Machine-learning estimates.

crystal & functional & remark & unrelaxed W$_{sep}$ [J m-2] \\
\hline
a-HfSiO$_{4}$ covered by Rh$_{3}$Cr & ML-DFT (r2SCAN) & a learned potential made the glass & 1.07 \\
a-Al$_{2}$O$_{3}$ covered by MoTa & ML-DFT (r2SCAN) & a learned potential made the glass & 2.65 \\
a-Al$_{2}$O$_{3}$ covered by Ti$_{3}$Pd & ML-DFT (r2SCAN) & a learned potential made the glass & 3.33 \\
a-HfSiO$_{4}$ covered by crystalline Zr$_{3}$Pb, with 7 interfacial O atoms per nm² & ML-DFT (r2SCAN) & a learned potential made the glass & 2.08 \\